Estimates for ideal, clean interfaces

Formula & Functional & Remark & Work of separation W_sep [J/m^2] \\
\hline
ThTe(111) (Pm3̄m) deposited on GaN(101̄0) (P6₃mc) & ML-estimated r2SCAN+rVV10 & this method failed a lab check: work of separation & 2.54 \\